Machine-learning estimates, not calculations

I4/mcm Mo2B(101) on P4/nmm CaHCl(001) was studied in ML-r2SCAN+rVV10 (remark: this method failed a lab check: work of separation), where its work of interfacial separation equals 0.8 J/m².

Within ML-r2SCAN+rVV10, hexagonal Ti(0001)/hexagonal Co(0001) is found to have a work of interfacial separation of 5.2 J/m².

hexagonal NbN(10-10)/cubic VH2(110) was studied in ML-r2SCAN+rVV10, where its work of interfacial separation equals 3.5 J/m².

Im-3m Li(100) on Fm-3m ScSe(100) was studied in ML-r2SCAN+rVV10, where its work of interfacial separation equals 0.7 J/m².

antiperovskite Ti3AlN(100)/tetragonal Ta2B(211) was studied in ML-r2SCAN+rVV10, where its work of interfacial separation equals 4 J/m².

Within ML-r2SCAN+rVV10, hexagonal Mg(10-11)/cubic LaP(100) (remark: this method failed a lab check: work of separation) is found to have a work of interfacial separation of 1 J/m².

Within ML-r2SCAN+rVV10, a film of Re(0001) on IrSi(011) (MnP type) (remark: this method has passed no lab check, and failed one on pairs that react) is found to have a work of separation (WoS) of 3.9 J/m².

WC-type MoP(10-11)/tetragonal V8N(110) was studied in ML-r2SCAN+rVV10, where its work of interfacial separation equals 4.7 J/m².

orthorhombic Mo2C(101)/α-SrBr2(100) was studied in ML-r2SCAN+rVV10 (remark: this method failed a lab check: work of separation), where its work of interfacial separation equals 1.1 J/m².

Within ML-r2SCAN+rVV10, a film of TiN(001) on SrO-terminated SrTiO3(001) (cubic perovskite type) (remark: this method failed a lab check: a work of adhesion's change between two substrates) is found to have a work of separation (WoS) of 0.8 J/m².

cubic ZrO2(110)/α-CdP2(110) was studied in ML-r2SCAN+rVV10, where its work of interfacial separation equals 1 J/m².

Within ML-r2SCAN+rVV10, trigonal CaMg2Bi2(10-11)/hexagonal BeO(11-20) is found to have a work of interfacial separation of 0.4 J/m².

orthorhombic Pd7Se4(110)/hexagonal Ru(10-10) was studied in ML-r2SCAN+rVV10, where its work of interfacial separation equals 3.4 J/m².

trigonal Tm2O2S(0001)/cubic Cs2TeBr6(111) was studied in ML-r2SCAN+rVV10, where its work of interfacial separation equals 0.3 J/m².

Within ML-r2SCAN+rVV10, orthorhombic Nb3B4(001)/hexagonal Hf5Si3(10-10) is found to have a work of interfacial separation of 4.5 J/m².

a film of Pb(001) on NaF(110) (rock salt type) was studied in ML-r2SCAN+rVV10 (remark: this method failed a lab check: a work of adhesion's change between two substrates), where its work of separation (WoS) equals 0.3 J/m².

Within ML-r2SCAN+rVV10, R-3m As(0001) on P42/mnm MgF2(100) (remark: this method failed a lab check: work of separation) is found to have a work of interfacial separation of 0.2 J/m².

Co(0001) on B-ended YB2(0001) (aluminium diboride structure) was studied in ML-r2SCAN+rVV10 (remark: this method has passed no lab check, and failed one on pairs that react), where its work of separation (WoS) equals 5.6 J/m².

rock-salt ThSe(100)/cubic TiN(100) was studied in ML-r2SCAN+rVV10, where its work of interfacial separation equals 1.2 J/m².

F-43m DyNiSb(100) on Fm-3m AgBr(100) was studied in ML-r2SCAN+rVV10, where its work of interfacial separation equals 1.3 J/m².

Within ML-r2SCAN+rVV10, R-3m NaN3(01-12) on Ibam SiS2(110) is found to have a work of interfacial separation of 0.2 J/m².

I-4 Zr3Te(110) on Pnma GdScO3(100) was studied in ML-r2SCAN+rVV10 (remark: this method failed a lab check: work of separation), where its work of interfacial separation equals 2.3 J/m².

tetragonal BiOF(001)/aragonite-type LaBO3(101) was studied in ML-r2SCAN+rVV10, where its work of interfacial separation equals 0.6 J/m².

Within ML-r2SCAN+rVV10, Fm-3m SrF2(110) on Pbcn CaB2O4(001) is found to have a work of interfacial separation of 0.6 J/m².